Estimates, from a fitted model

For each compound: ML-estimated low-frequency dielectric constant; ML-estimated melting point [K]; ML-estimated fundamental band gap [eV]
Br6C3O8Ta2: 7.0, 658, 2.91
C3H2MgO7Rb: 5.1, 786, 4.72
Ba2Ti2NiO7: 19, 1970, 2.88
Ba2TbNb0.2V0.8Ce0.018O6.04: 23, 2201, 2.85
TaSc3O7: 23, 2361, 4.56
K2CsTcI7: 7.4, 773, 1.36
CuAlNi2P3O12: 6.8, 1430, 3.06
KLiPbO3: 12, 1124, 2.50
Na1.6Li0.4WO4: 6.3, 1047, 4.87
Ba2DyNb0.7Ta0.3Ce0.018O6.04: 39, 2595, 3.79
CaMo0.15W0.85O4: 11, 1694, 4.45
BaTi(GeO3)3: 12, 1618, 3.93
Ba2Sr3Sb4O15: 16, 1853, 3.85
orthorhombic selenium hexafluoride [Pnma]: 3.7, 157, 6.88
Ba2Tb0.94Gd0.06NbCe0.018O6.04: 41, 2555, 3.84
PbZr0.77Ti0.23O3: 120, 1528, 3.69
Na3V2GdO8: 10, 1386, 3.56
Ba2HoNb0.8Ta0.2Ce0.018O6.04: 39, 2639, 3.81
Mg0.9Cu0.1O: 10, 2330, 3.31
CaTl2Cd4Sb2P2: 32, 934, 0.55
TiNbBiO6 [P42/mnm]: 120, 1604, 2.92
Sr3CdNb2O9: 44, 1993, 3.76
Al4Ga6O15: 11, 1978, 5.87
TmTiTaO6: 26, 2074, 3.60